Properties predicted by machine learning for real and hypothetical materials (not simulated directly)

Task: estimate the ML-HSE result for a phosphorus vacancy (V<sub>P</sub>) in Ag<sub>3</sub>Ga<sub>2</sub>P<sub>3</sub> (Cmc2<sub>1</sub>, orthorhombic) (remark: further charges may be stable).
Answer: (0/-) level relative to the valence band maximum 0.3 eV

Q: What does ML-RPBE give for the (111) surface of MgSnO3 (Ibca)?
A: The E<sub>ad</sub> of O using RPBE is 2.7 eV.

Q: What does ML-r2SCAN+rVV10 with HSE06 band edges give for the Os(0001)–single-layer Sb<sub>2</sub>Te<sub>3</sub> interface (remark: this method failed a lab check)?
A: The electron Schottky barrier is -0.2 eV.

Q: What does ML-r²SCAN give for a (111) slab of Y<sub>4</sub>Pd<sub>3</sub>Zn (Pmm2, orthorhombic)?
A: The meta-GGA (r2SCAN) adsorption energy for *F is -3.0 eV.

Task: estimate the ML-HSE06 with spin–orbit coupling result for GaSb/GaAs0.375P0.625 on GaAs(001) (remark: this method failed a lab check).
Answer: valence band offset (GaSb relative to GaAs<sub>0.375</sub>P<sub>0.625</sub>) 1.3 eV

Q: What does ML-r2SCAN+rVV10 give for amorphous La<sub>0.62</sub>Mg<sub>0.38</sub>O<sub>1.31</sub> (remark: a learned potential made the glass)?
A: The formation energy per atom is -3.4 eV atom⁻¹.

Task: estimate the ML-r²SCAN result for C in Rh at 700 K.
Answer: free energy of grain boundary segregation -0.7 eV

Q: What does ML-r²SCAN give for FeAgSb<sub>4</sub>AsRh<sub>2</sub> (I4/mmm, tetragonal)?
A: The ρ(300 K) is 52 μΩ·cm.

Task: estimate the ML model of the study of a defect (r2SCAN, against HSE06's band edges, with one trapped carrier's self-interaction removed) result for the hydrogen interstitial (H<sub>i</sub>) in yttrium orthoscandate (Ibca, orthorhombic) (remark: further charges may be stable).
Answer: ΔE<sub>f</sub> of the defect at midgap under optimal growth conditions for its formation 0.8 eV

Q: What does ML-r²SCAN give for silver aluminium oxide (C2/c, monoclinic)?
A: The optical dielectric constant is 5.0.

Task: estimate the ML model of the study of a defect (r2SCAN+rVV10, against HSE06's band edges) result for the hydrogen interstitial (H<sub>i</sub>) in lead monosulfide (Fm-3m, cubic) (remark: further charges may be stable).
Answer: ΔE<sub>f</sub> of the defect at midgap under optimal growth conditions for its formation 1.6 eV

Task: estimate the ML-r2SCAN+rVV10 with HSE06 band edges result for I-4 ZnIn2Te4(100) on Fm-3m CsH(100).
Answer: valence band offset (ZnIn<sub>2</sub>Te<sub>4</sub> relative to CsH) -1.0 eV

Task: estimate the ML-r²SCAN result for a (120) slab of Al<sub>7</sub>Ti<sub>2</sub>TaN<sub>10</sub> (P-1, triclinic).
Answer: E<sub>surf</sub> 1.7 J/m²

Q: What does ML-HSE06 with spin–orbit coupling give for the AlAs/GaP interface (substrate: InP(001)) (remark: this method failed a lab check)?
A: The conduction band offset (GaP relative to AlAs) is -0.2 eV.

Task: estimate the ML-r²SCAN result for RhAu<sub>4</sub> (Pbca, orthorhombic).
Answer: modulus of elasticity in shear 31 GPa

Task: estimate the ML-r²SCAN result for AlIr<sub>3</sub>Pd<sub>2</sub> (P-3m1, trigonal).
Answer: estimated bandgap 0.0 eV